* Ga$_{5}$O$_{2}$Rh$_{4}$ (No. 69): ML-DFT-r2SCAN mean interband ε″ (800–2500 nm) 27.7
* Ba2Ga2SnSi (P3m1): ML-DFT-r2SCAN mean interband ε″ (800–2500 nm) 9.9
* AuCuSc$_{4}$Zn$_{9}$ (No. 166): ML-DFT-r2SCAN mean interband ε″ (800–2500 nm) 48.4
* GeHfRu$_{4}$ (No. 216): ML-DFT-r2SCAN mean interband ε″ (800–2500 nm) 66.2
* Ca$_{13}$PPd (No. 2): ML-DFT-r2SCAN mean interband ε″ (800–2500 nm) 27.6
* CuNiPdRh$_{2}$Zn (No. 44): ML-DFT-r2SCAN mean interband ε″ (800–2500 nm) 61.5
* AuMg$_{5}$Rh$_{6}$ (No. 71): ML-DFT-r2SCAN mean interband ε″ (800–2500 nm) 33.7
* SrBa3Ni8 (R3m): ML-DFT-r2SCAN mean interband ε″ (800–2500 nm) 33.0
* Ag$_{4}$Rh$_{6}$Zn (No. 187): ML-DFT-r2SCAN mean interband ε″ (800–2500 nm) 62.6
* Au$_{5}$O$_{4}$Te (No. 12): ML-DFT-r2SCAN mean interband ε″ (800–2500 nm) 10.6
* Al$_{5}$Sc$_{2}$Zr (No. 189): ML-DFT-r2SCAN mean interband ε″ (800–2500 nm) 33.7
* AgGa$_{11}$In (No. 12): ML-DFT-r2SCAN mean interband ε″ (800–2500 nm) 106.3